Estimates, from a fitted model

For each compound: ML-estimated enthalpy of formation from the elements [eV/atom]; ML-estimated thermal conductivity [W m⁻¹ K⁻¹]
Br3I12Ni2Sn2Yb = -0.65 0.51
CaCo2Ge = -0.33 17.9
Br5Si = -0.8 0.81
Ga2Mn16Zr3 = -0.21 5.4
Ba9O7Pb2Sn4 = -2.1 2.02
O7Pd16 = -0.31 9.5
MoS0.0196N0.9604 = -0.49 23.5
N2Nb = -0.73 31.4
AgCsS = -0.8 0.61
BeIn2O4 = -2.2 11.6
BiSe0.5S0.5I = -0.38 0.58
I4/mmm Ag3Zr2 = -0.11 25.9
Mn11Sc2 = -0.13 7.9
DyLi3S2 = -1.5 15.0
Al2Eu3O12Ti3 = -3.5 3.09
Cu2Dy6F27Rb5 = -3.7 1.57